Machine-learning estimates, not calculations

Fm-3m Rh(100) on I-4 ZnGa2Se4(100) was studied in estimated r2SCAN+rVV10 (remark: this method failed a lab check: work of separation), where its ideal work of separation equals 2.34 J/m^2.
P6/mmm YSi2(10-10) on top of C2/m As2Te3(100) was studied in estimated r2SCAN+rVV10 (remark: this method failed a lab check: work of separation), where its ideal work of separation equals 0.41 J/m^2.
Within estimated r2SCAN+rVV10, Fd-3m HfMo2(111) on Fm-3m Co2FeAl(111) is found to have an ideal work of separation of 4.97 J/m^2.
Within estimated r2SCAN+rVV10, Im-3m Ir3Ge7(100) on top of Pnnm CuSe2(101) is found to have an ideal work of separation of 1.32 J/m^2.
P63/mmc AuSn(10-10) on top of Pnma YCuS2(100) was studied in estimated r2SCAN+rVV10 (remark: this method failed a lab check: work of separation), where its ideal work of separation equals 0.57 J/m^2.
Within estimated r2SCAN+rVV10, Pm-3m TiRu(100) on R-3m SrCN2(01-12) (remark: this method failed a lab check: work of separation) is found to have an ideal work of separation of 1.23 J/m^2.
I-42d AgGaTe2(110) on top of P21/c As2Se3(010) was studied in estimated r2SCAN+rVV10, where its ideal work of separation equals 0.29 J/m^2.
Pa-3 PdSb2(110) on top of Pm-3n V3Si(110) was studied in estimated r2SCAN+rVV10, where its ideal work of separation equals 3.9 J/m^2.